Estimates for ideal, clean interfaces

{"compound": "Hf5Al3N(0001) covered by PrH2(111)", "method": "ML-estimated r²SCAN+rVV10", "work of separation [J/m²]": 2.07}
{"compound": "Pm-3m PdCu3(111) on Fd-3m ZrW2(111)", "method": "ML-estimated r²SCAN+rVV10", "work of separation [J/m²]": 4.46}
{"compound": "Co2Si(001) covered by NiSb2(010)", "method": "ML-estimated r²SCAN+rVV10", "work of separation [J/m²]": 2.26}
{"compound": "I4/mmm NbPd3(101) on R-3 SbI3(01-12)", "method": "ML-estimated r²SCAN+rVV10", "remark": "this method failed a lab check: work of separation", "work of separation [J/m²]": 2.45}
{"compound": "I4/mmm In(001) on R3c BiFeO3(11-20)", "method": "ML-estimated r²SCAN+rVV10", "remark": "this method failed a lab check: work of separation", "work of separation [J/m²]": 1.01}
{"compound": "PrOCl(001) covered by cubic GaN(100)", "method": "ML-estimated r²SCAN+rVV10", "work of separation [J/m²]": 0.94}
{"compound": "P63/mmc Pt2B(0001) on Im-3m Cs(110)", "method": "ML-estimated r²SCAN+rVV10", "work of separation [J/m²]": 1.44}
{"compound": "β-W(110) covered by tetragonal MoO2(001)", "method": "ML-estimated r²SCAN+rVV10", "work of separation [J/m²]": 3.52}